Estimated by a model fitted to DFT

[surrogate r²SCAN+rVV10] NiSb2(110) (Pnnm) deposited on BaPd(010) (Cmcm): work of interfacial separation = 1.67 J m-2
[surrogate r²SCAN+rVV10] YbHg(100) (Pm-3m) deposited on MoTe2(0001) (P63/mmc) (remark: this method failed a lab check: work of separation): work of interfacial separation = 1.24 J m-2
[surrogate r²SCAN+rVV10] PtIn2(110) (Fm-3m) deposited on Ca3PN(100) (Pm-3m) (remark: this method failed a lab check: work of separation): work of interfacial separation = 1.32 J m-2
[surrogate r²SCAN+rVV10] AgLaOS(102) (P4/nmm) deposited on GaSb(100) (F-43m): work of interfacial separation = 0.8 J m-2